Output of a DFT surrogate for real and hypothetical materials (not simulated directly).

[an ML model of the study of adsorption in HSE06+D4 (starting from r2SCAN's structures)] trigonal LaTiNbO6(0001) (P312): HSE06+D4 adsorption energy of hydrogen = 0.69 eV